# Properties predicted by machine learning for known or invented materials (not simulated directly)

According to ML-DFT-r2SCAN, monoclinic Ca1 S8 Si2 Y2 [Cc] has a cohesive energy of 5.02 eV/atom.